Estimates, from a fitted model

# ML-estimated heat conductivity [W/m·K]; ML-estimated fusion temperature [K]; ML-estimated Debye temperature [K]; ML-estimated polycrystalline bulk modulus [GPa]; ML-estimated volume per atom V₀ [Å³]
Li2ZrSO6: 3.14 1440 570 91 10.8
Tl0.55In0.96Ag0.4Sb0.04Te2: 0.417 894 140 26.4 32
CaHfCd12Sn3O21: 2.19 1628 350 146 13.0
K3Bi2I6Cl3: 0.276 754 130 14.2 39
HfS5: 5.1 948 200 25.0 22
BaSiTe3: 0.62 1126 150 23.1 35
CdTiS3: 1.16 1234 280 71 20
RbBi(SO4)2: 1.33 989 290 35.3 14.5